{"compound": "ordered KI0.25Br0.75", "space_group": "Cmmm", "system": "neutral Va_{I} defect, under iodine-rich conditions", "method": "ML-r2SCAN+rVV10", "formation enthalpy [eV]": 4.10}
{"compound": "Bi2AsS2", "space_group": "C2/m", "system": "neutral S vacancy, S-rich", "method": "ML-r2SCAN+rVV10", "formation enthalpy [eV]": 1.72}
{"compound": "PdTi3S6", "space_group": "P-31c", "system": "neutral Ti vacancy, Ti-rich", "method": "ML-r2SCAN meta-GGA", "formation enthalpy [eV]": 4.68}
{"compound": "ScOs3", "space_group": "Pm-3m", "system": "neutral Va_{Os} defect, under osmium-rich conditions", "method": "ML-r2SCAN meta-GGA", "formation enthalpy [eV]": 0.98}
{"compound": "KSr2PuO6", "space_group": "P21/c", "system": "neutral Sr vacancy, Sr-rich", "method": "ML-r2SCAN+U+rVV10", "formation enthalpy [eV]": 9.52}
{"compound": "LaRh2Ge2", "space_group": "I4/mmm", "system": "neutral Va_{Ge} defect, under germanium-rich conditions", "method": "ML-r2SCAN meta-GGA", "formation enthalpy [eV]": 2.68}
{"compound": "Ge2Ta2O9", "space_group": "C222_1", "system": "neutral Va_{O} defect, under oxygen-rich conditions", "method": "ML-r2SCAN meta-GGA", "formation enthalpy [eV]": 3.40}
{"compound": "ordered ZnTe0.25S0.75", "space_group": "R3m", "system": "neutral Va_{Te} defect, under tellurium-rich conditions", "method": "ML-r2SCAN+rVV10", "formation enthalpy [eV]": 1.27}
{"compound": "MoMn5C4", "space_group": "C2/m", "system": "neutral C vacancy, C-rich", "method": "ML-r2SCAN meta-GGA", "formation enthalpy [eV]": 0.30}
{"compound": "AlSiTe", "space_group": "P-3m1", "system": "neutral Va_{Te} defect, under tellurium-rich conditions", "method": "ML-r2SCAN+D4", "formation enthalpy [eV]": 3.07}
{"compound": "SrTiF5", "space_group": "P2_1/c", "system": "neutral Va_{Sr} defect, under strontium-rich conditions", "method": "ML-r2SCAN+U", "formation enthalpy [eV]": 6.74}
{"compound": "LaSbS3", "space_group": "R3m", "system": "neutral Va_{La} defect, under lanthanum-rich conditions", "method": "ML-r2SCAN+rVV10", "formation enthalpy [eV]": 7.66}
{"compound": "BaBe4SnO7", "space_group": "P6_3mc", "system": "neutral Va_{O} defect, under oxygen-rich conditions", "method": "ML-r2SCAN+rVV10", "formation enthalpy [eV]": 5.82}
{"compound": "La2CoRhGe4", "space_group": "Amm2", "system": "neutral Va_{Ge} defect, under germanium-rich conditions", "method": "ML-r2SCAN meta-GGA", "formation enthalpy [eV]": 1.62}
{"compound": "Zr3Ti4MoN10", "space_group": "P2/m", "system": "neutral N vacancy, N-rich", "method": "ML-r2SCAN meta-GGA", "formation enthalpy [eV]": 1.20}
{"compound": "Mn4CaCr7N12", "space_group": "P4mm", "system": "neutral Va_{N} defect, under nitrogen-rich conditions", "method": "ML-r2SCAN meta-GGA", "formation enthalpy [eV]": 0.72}